compound	symmetry	case	method	remark	result
hafnium	P6_3/mmc, hexagonal	La as a dilute alloying solute	ML-DFT-r2SCAN	-	heat of solution ΔH_sol from the pure element 1.15 eV
Zr6Co5Rh	Immm	-	ML-DFT-r2SCAN	-	plasma energy 3.87 eV
a-In4As25Te71 (at.%)	-	-	ML-r2SCAN+rVV10	a learned potential made the glass	formation energy 0.08 eV/atom
ruthenium ditelluride	Pa-3, cubic	Sb atom occupying a Te lattice site, in the growth that favours it most	ML-r2SCAN with HSE06 band edges	further charges may be stable	formation energy (E_F = E_g/2) 1.06 eV